| formula | space group | system | theory | result |
|---|---|---|---|---|
| Ni2SiO4 | Imma | - | ML-r²SCAN | ΔE to next CB 0.1 eV |
| RbPt3Zr5Ga | Pmmn | - | ML-r²SCAN | theoretical density 8.5 g/cm^3 |
| TaN(11-20) [P-62m]/BeO(0001)A [P63mc] | - | - | ML-r2SCAN+rVV10 | minimum atom–atom distance between film and substrate 1.7 Å |
| Ni3Ga2In4Al8B16 | P1 | - | ML-r²SCAN | resistivity–mean free path product (ρλ) 29 ×10⁻¹⁶ Ω m² |
| Eu2SI2 | Fmmm | - | ML-r2SCAN+rVV10 shifted to the HSE06 gap | RI at 589 nm (along c) 2.2 |
| YLaO3 | Pnma | (101) surface | ML-r2SCAN+U | position of filled surface states above the valence band edge 0.29 eV |
| Sr5N2S2 | C2/m | - | ML-HSE | estimated energy gap including spin-orbit interaction 1.6 eV |
| Sr3Bi2 | P-3m1 | - | ML-r2SCAN+rVV10 shifted to the HSE06 gap | RI at 589 nm (along c) 3.8 |